Predictions of a model fitted to DFT (not calculations)

[ML-r2SCAN] tetragonal AgMgAsO₄ [I-4] (remark: without LO-TO splitting): highest phonon wavenumber at q = 0 (without LO–TO splitting) = 839 cm^-1